| formula | method | predicted second layer's gap [eV] |
|---|---|---|
| AlAs₁₋ₓPₓ (x = 0.4375)/In₀.₆₈₇₅Ga₀.₃₁₂₅As₀.₃₇₅Sb₀.₆₂₅ heterojunction, pseudomorphic on InAs(001) | ML-HSE06 + SOC | 0.151 |
| In₀.₆₂₅Al₀.₁₈₇₅Ga₀.₁₈₇₅As/InₓAl₁₋ₓAs (x = 0.125) heterojunction, pseudomorphic on InP(001) | ML-HSE06 + SOC | 1.70 |
| In₀.₃₁₂₅Al₀.₆₂₅Ga₀.₀₆₂₅As/AlAs₁₋ₓSbₓ (x = 0.5) heterojunction, pseudomorphic on InP(001) | ML-HSE06 + SOC | 1.55 |
| ZnₓCd₁₋ₓTe (x = 0.0625)/HgₓMg₁₋ₓTe (x = 0.6875) heterojunction, pseudomorphic on CdTe(110) | ML-HSE06 + SOC | 0.508 |
| Hg0.6875Zn0.1875Cd0.125Te/CdTe on CdTe(001) | ML-HSE06 + SOC | 1.27 |
| In0.625Al0.375As0.8125Sb0.1875/Hg0.625Mg0.375S0.75Te0.25 on Zn0.0625Cd0.9375Se(110) | ML-HSE06 + SOC | 0.89 |
| AlAs0.75Sb0.25/GaP on GaSb(110) | ML-HSE06 + SOC | 0.308 |
| Ge/Si0.375Ge0.625 on ZnS0.75Te0.25(110) | ML-HSE06 + SOC | 0.91 |
| Al₀.₄₃₇₅Ga₀.₅₆₂₅As₀.₉₃₇₅Sb₀.₀₆₂₅/MgS₀.₂₅Se₀.₄₃₇₅Te₀.₃₁₂₅ heterojunction, pseudomorphic on Ge(110) | ML-HSE06 + SOC | 2.29 |
| In0.625Ga0.375As/In0.1875Al0.8125As on InAs(001) | ML-HSE06 + SOC | 1.28 |
| AlSb/In₀.₁₈₇₅Al₀.₂₅Ga₀.₅₆₂₅As₀.₃₁₂₅Sb₀.₆₈₇₅ heterojunction, pseudomorphic on GaSb(001) | ML-HSE06 + SOC | 0.67 |
| In0.1875Al0.75Ga0.0625P/Al0.25Ga0.75P on GaAs(001) | ML-HSE06 + SOC | 1.68 |